Surrogate-model predictions for real and hypothetical materials.

- orthorhombic BaCuScTe3 (Cmcm, orthorhombic): ML-HSEsol static ε_r 18.6